Calculated results with some random noise added

* wurtzite AlN [P63mc], C_N substitution: approximate HSE06 (remark: C_N(+4) may not be converged) +4/+1 thermodynamic level (from VBM) 0.05 eV
* 4H-SiC, substitutional B on the C sublattice next to a C vacancy: approximate HSE06 charge-conserving binding energy for B_C(-1) + v_C(+2) → B_C–v_C(+1) 1.59 eV
* HfO2 [Pca21], Ta substituting for Hf beside La substituting for Hf: approximate HSE06 (remark: some electrons of La_Hf–Ta_Hf(-6) may be the host's own; La_Hf–Ta_Hf(-6) may not be converged; some electrons of Ta_Hf(-5) may be the host's own; Ta_Hf(-5) may not be converged) binding energy of the pair in charge state -6 -0.54 eV
* h-BN [P63/mmc], nearest-neighbor pair of nitrogen replacing a boron atom and magnesium replacing a boron atom: approximate HSE06 binding energy of the neutral pair 2.16 eV
* wurtzite GaN, nearest-neighbor pair of Sc substituting for Ga and B in place of one Ga atom: approximate HSE06 charge-conserving binding energy for B_Ga(0) + Sc_Ga(0) → B_Ga–Sc_Ga(0) 0.1 eV
* Si-I, nearest-neighbour pair of the Bi-on-Si substitution and the Au-on-Si substitution: approximate HSE06 complex binding energy, Au_Si(-1) + Bi_Si(+1) → Au_Si–Bi_Si(0) 0.93 eV
* Ge, Ga on Ge moving with a neighbouring V_Ge in the -2 charge state, diamond-cubic, unpaired electrons: 1: approximate HSE06 (remark: The final single points moved r2SCAN's barrier by -0.14 eV, so it depends on the k-points, or on which electronic state a run finds; At the lowest form or the saddle a carrier is only weakly bound, and spreads over much of the supercell; The program warned of excitonic_instability at the lowest form or on the highest hop, so an electronic state may not be the lowest) diffusion barrier (in all three dimensions) 0.76 eV
* bixbyite In2O3, V_In-V_O pair: approximate HSE06 (remark: the host may rearrange around v_In–v_O(+2)) +2/-1 level below the conduction band minimum 0.66 eV
* HfZrO4 [Pc], Ta on Hf's site next to a vacancy of Zr, an ordered alloy: approximate HSE06 (remark: some electrons of Ta_Hf–v_Zr(-7) may be the host's own; Ta_Hf–v_Zr(-7) may not be converged; Ta_Hf–v_Zr can rearrange into a lower defect; some electrons of Ta_Hf(-3) may be the host's own; v_Zr can rearrange into a lower defect) binding energy (positive if they attract) (Ta_Hf(-3) + v_Zr(-4) → Ta_Hf–v_Zr(-7)) -0.68 eV
* CuAu-I ordered InGaAs2, nearest-neighbour configuration of Si substituting for In and a single Si atom replacing In, an ordered alloy: approximate HSE06 association energy for Si_In(+1) + Si_In(+1) → Si_In–Si_In(+2) -0.56 eV
* alpha-quartz SiO2 [P3221], Mg on Si's site next to interstitial Na: approximate HSE06 (remark: the host may rearrange around Mg_Si–Na_i(+2); the host may rearrange around Mg_Si(+1); a lower state of Mg_Si(+1) may be missing) binding energy with the Fermi level at the valence band's top 0.3 eV
* monoclinic ZrO2, nearest-neighbour pair of substitutional Nb on the Zr site and Ge at a site normally held by Zr: approximate HSE06 binding energy (positive if they attract) (between neutral defects) -0.1 eV
* α-quartz GeO2 [P3121], complex of interstitial H and substitutional Y on the Ge site at nearest-neighbour separation: approximate HSE06 (remark: Y_Ge can rearrange into a lower defect; the host may rearrange around H_i(-1)) binding energy for E_F pinned at the conduction band's bottom 0.24 eV
* antiferrodistortive SrTiO3, F_O-La_Sr pair: approximate HSE06 (remark: sensitive to the host's soft mode; the perfect host can distort, which the reference lacks) complex binding energy with E_F at the host's own trapped hole's level -0.11 eV
* beta-Si3N4, substitutional Mg on the Si sublattice beside substitutional Ge on the Si sublattice: approximate HSE06 (remark: Ge_Si–Mg_Si(-4) has rearranged away from the named sites; some electrons of Ge_Si–Mg_Si(-4) may be the host's own; Ge_Si–Mg_Si(-4) may not be converged) defect-pair binding energy for Ge_Si(-2) + Mg_Si(-2) → Ge_Si–Mg_Si(-4) -1.71 eV
* SnO2, vacancy-assisted In on Sn sites (with V_Sn) in charge state -5, rutile: approximate r2SCAN (remark: r2SCAN's barrier changed by -0.46 eV from the smaller supercell to the larger, so it may not be converged in the cell's size; The guest and the vacancy have formal charges of one sign, so they may repel, and be kept together only by the definition) hopping barrier for long-range diffusion (in all three dimensions) 2.18 eV
* crystalline InGaZnO4, with Ga and Zn ordered in rows, F interstitial paired with a F_i interstitial: approximate HSE06 (remark: F_i can rearrange into a lower defect) binding energy for E_F pinned at the valence band's top 1.61 eV
* α-Al2O3, substitutional Mg on the Al sublattice paired with Si on the Al site: approximate HSE06 0/-2 level, VBM-referenced 7.23 eV
* bulk 2H-WS2, nearest-neighbour configuration of the W monovacancy and a vacancy on the W sublattice: approximate HSE06 (remark: v_W–v_W(-2) may not be converged) pair binding energy at total charge -2 2.12 eV
* cubic Y2O3 [Ia-3], complex of Ca in place of one Y atom and a vacant Y site: approximate HSE06 (remark: the host may rearrange around Ca_Y–v_Y(-1)) E(-1/-3) − E_VBM 2.39 eV
* zinc-blende InP [#216], vanadium hopping between interstitial positions, +2 charge state, unpaired electrons: 3: approximate HSE06 3D migration energy barrier Em 0.81 eV
* β-Ga2O3 [C2/m], Ca on Ga's site next to Si on Ga's site: approximate HSE06 Fermi-level-dependent binding energy at the conduction band's bottom 0.6 eV
* cubic GaAs, one Be atom in place of a host Ga atom and a single C atom replacing As on neighbouring sites: approximate HSE06 energy released by the reaction Be_Ga(-1) + C_As(-1) → Be_Ga–C_As(-2) -0.68 eV